Surrogate-model predictions for known or invented materials (not first-principles results):

ML-r²SCAN run on tetragonal Mg3SrSiN4 [I41/a] finished: electron eff. mass (ab plane) = 0.37 m₀